Machine-learning estimates, not calculations

## orthorhombic Cu3Sn(001) covered by rutile IrO2(101)
ML-r2SCAN+rVV10 results
interfacial work of separation: 2.04 J m-2

## AlB2-type YbSi2(10-11) covered by cubic TmMg(100)
ML-r2SCAN+rVV10 results
interfacial work of separation: 2.47 J m-2

## monoclinic Pd5B2(100) covered by cubic V3Si(111)
ML-r2SCAN+rVV10 results
interfacial work of separation: 4.03 J m-2

## hexagonal NbSi2(0001) covered by C40 TaGe2(10-11)
ML-r2SCAN+rVV10 results
interfacial work of separation: 2.92 J m-2

## trigonal La2O3(0001) covered by cubic LaSb(100)
ML-r2SCAN+rVV10 results
remark: this method failed a lab check: work of separation
interfacial work of separation: 1 J m-2

## tetragonal Ni2B(101) covered by hexagonal NbSi2(10-10)
ML-r2SCAN+rVV10 results
interfacial work of separation: 4.71 J m-2

## cubic CoSi(100) covered by rhombohedral Ti8C5(0001)
ML-r2SCAN+rVV10 results
interfacial work of separation: 4.56 J m-2

## orthorhombic Rh2S3(100) covered by cubic NiAl(110)
ML-r2SCAN+rVV10 results
remark: this method failed a lab check: work of separation
interfacial work of separation: 2.06 J m-2

## monoclinic La2Si2O7(001) covered by double perovskite Ca3WO6(001)
ML-r2SCAN+rVV10 results
interfacial work of separation: 1.23 J m-2

## P63/mmc Re(0001) on R-3m CdCN2(01-12)
ML-r2SCAN+rVV10 results
remark: this method failed a lab check: work of separation
interfacial work of separation: 1.32 J m-2

## F-43m InP(100) on C2/c MgGeO3(110)
ML-r2SCAN+rVV10 results
interfacial work of separation: 0.59 J m-2

## trigonal CaMg2Bi2(0001) covered by hexagonal Zr5Al3C(0001)
ML-r2SCAN+rVV10 results
remark: this method failed a lab check: work of separation
interfacial work of separation: 2.46 J m-2

## cubic Rb2Te(111) covered by cubic MgAu(100)
ML-r2SCAN+rVV10 results
remark: this method failed a lab check: work of separation
interfacial work of separation: 0.5 J m-2

## interface between Ta(110) and GeO2(100) (rutile type)
ML-r2SCAN+rVV10 results
remark: this method failed a lab check: a work of adhesion's change between two substrates
interfacial work of separation: 4.26 J m-2

## monoclinic Pt3Si(11-1) covered by cubic LaRu2(111)
ML-r2SCAN+rVV10 results
interfacial work of separation: 3.59 J m-2

## C2/m AlNbO4(110) on P3121 Te(10-10)
ML-r2SCAN+rVV10 results
interfacial work of separation: 0.35 J m-2

## hexagonal V2AlC(0001) covered by orthorhombic BaAg2(121)
ML-r2SCAN+rVV10 results
interfacial work of separation: 2.21 J m-2

## cubic RbI(100) covered by rhombohedral Ni3Se2(10-11)
ML-r2SCAN+rVV10 results
remark: this method failed a lab check: work of separation
interfacial work of separation: 0.28 J m-2

## trigonal Co2AlSi2(11-20) covered by tetragonal Nb4O5(100)
ML-r2SCAN+rVV10 results
interfacial work of separation: 3.41 J m-2

## cubic ScN(100) covered by cubic ScAl3(100)
ML-r2SCAN+rVV10 results
remark: this method failed a lab check: work of separation
interfacial work of separation: 1.25 J m-2

## cubic YMg(100) covered by hexagonal MoC(11-20)
ML-r2SCAN+rVV10 results
interfacial work of separation: 3.25 J m-2

## R3m Ga3PO7(11-20) on I4/mmm Ca4Bi2O(001)
ML-r2SCAN+rVV10 results
interfacial work of separation: 2.02 J m-2

## bcc K(110) covered by hexagonal Ni3N(10-11)
ML-r2SCAN+rVV10 results
interfacial work of separation: 1.31 J m-2

## P42/mnm GeO2(110) on P63/mmc CuScO2(11-22)
ML-r2SCAN+rVV10 results
interfacial work of separation: 1.56 J m-2